Approximate values from a learned model for real and hypothetical materials

ML-r2SCAN+rVV10 shifted to the HSE06 gap gives Sr2YAlTe5 (Cmc21) an onset of direct absorption at 10 per μm of 3.0 eV.
ML-r2SCAN shifted to the HSE06 gap predicts that RbMgO2 (Immm) has an onset of direct absorption at 10 per μm of 5.9 eV.
ML-r2SCAN+U shifted to the HSE06 gap predicts that Ca4Mn3O7(BO3) (Amm2) has an onset of direct absorption at 10 per μm of 4.0 eV.
ML-r2SCAN+rVV10 shifted to the HSE06 gap gives RbSe3 (P-1) an onset of direct absorption at 10 per μm of 1.9 eV.
ML-r2SCAN shifted to the HSE06 gap gives BaInGaF6 (P312) an onset of direct absorption at 10 per μm of 5.2 eV.
ML-r2SCAN+rVV10 shifted to the HSE06 gap predicts that Cu2Pd(NH3)2(CN)6 (P-3m1) has an onset of direct absorption at 10 per μm of 4.0 eV.
ML-r2SCAN shifted to the HSE06 gap gives Ca2BaCu2TiO7 (Ima2) an onset of direct absorption at 10 per μm of 3.4 eV.
ML-r2SCAN+rVV10 shifted to the HSE06 gap gives LiPbAs (P4/nmm) an onset of direct absorption at 10 per μm of 1.3 eV.
ML-r2SCAN shifted to the HSE06 gap gives Rb2ScO4 (P-62m) an onset of direct absorption at 10 per μm of 4.9 eV.
ML-r2SCAN+rVV10 shifted to the HSE06 gap predicts that Na2WS4 (Pnma) has an onset of direct absorption at 10 per μm of 3.1 eV.
ML-r2SCAN+rVV10 shifted to the HSE06 gap predicts that KBSe3 (P2_1/c) has an onset of direct absorption at 10 per μm of 3.2 eV.
ML-r2SCAN shifted to the HSE06 gap gives Sr2SmNi2AlO7 (Ima2) an onset of direct absorption at 10 per μm of 4.6 eV.
ML-r2SCAN shifted to the HSE06 gap predicts that Rb2SnSb (R3) has an onset of direct absorption at 10 per μm of 1.6 eV.
ML-r2SCAN+U+rVV10 shifted to the HSE06 gap gives elpasolite Cs2NaPuCl6 an onset of direct absorption at 10 per μm of 6.7 eV.
ML-r2SCAN shifted to the HSE06 gap gives CaSc3Bi2BO10 (P-1) an onset of direct absorption at 10 per μm of 4.9 eV.
ML-r2SCAN shifted to the HSE06 gap gives TbV2O6(IO3) (Pbcm) an onset of direct absorption at 10 per μm of 4.3 eV.
ML-r2SCAN+rVV10 shifted to the HSE06 gap gives RhSeCl (P3m1) an onset of direct absorption at 10 per μm of 2.7 eV.
ML-r2SCAN shifted to the HSE06 gap predicts that Na2TaPN4 (Pnnm) has an onset of direct absorption at 10 per μm of 4.3 eV.
ML-r2SCAN shifted to the HSE06 gap gives Ra7Sn(BO3)6 (R-3) an onset of direct absorption at 10 per μm of 6.5 eV.
ML-r2SCAN shifted to the HSE06 gap gives Cd4ZnSe5 (R3m) an onset of direct absorption at 10 per μm of 3.1 eV.
ML-r2SCAN+rVV10 shifted to the HSE06 gap predicts that Ge28H22Cl4N2Se (P-1) has an onset of direct absorption at 10 per μm of 2.4 eV.
ML-r2SCAN+U shifted to the HSE06 gap predicts that Ca30NiFeO32 (P4/mmm) has an onset of direct absorption at 10 per μm of 5.5 eV.
ML-r2SCAN+rVV10 shifted to the HSE06 gap predicts that Cs2OsBr4F2 (I4/mmm) has an onset of direct absorption at 10 per μm of 3.8 eV.
ML-r2SCAN shifted to the HSE06 gap+SOC gives Rb2ThU3O12 (R-3m) an onset of direct absorption at 10 per μm of 4.4 eV.
ML-r2SCAN shifted to the HSE06 gap predicts that La2AgCuO2Te2 (P-4m2) has an onset of direct absorption at 10 per μm of 3.1 eV.
ML-r2SCAN shifted to the HSE06 gap+SOC predicts that As3TiSbO9 (P2_1) has an onset of direct absorption at 10 per μm of 4.1 eV.
ML-r2SCAN+rVV10 shifted to the HSE06 gap gives C34H30N2MgO12 (P-1) an onset of direct absorption at 10 per μm of 3.6 eV.
ML-r2SCAN+rVV10 shifted to the HSE06 gap predicts that Li2SeBr6 (P-31m) has an onset of direct absorption at 10 per μm of 3.0 eV.
ML-r2SCAN+rVV10 shifted to the HSE06 gap gives GaTaCl6 (R-3m) an onset of direct absorption at 10 per μm of 3.3 eV.
ML-r2SCAN+rVV10 shifted to the HSE06 gap predicts that SmCsSe2 (P4/mbm) has an onset of direct absorption at 10 per μm of 3.3 eV.
ML-r2SCAN shifted to the HSE06 gap+SOC predicts that Rb2UO4 (C222) has an onset of direct absorption at 10 per μm of 4.6 eV.
ML-r2SCAN shifted to the HSE06 gap gives LaZnF5 (C2/c) an onset of direct absorption at 10 per μm of 8.9 eV.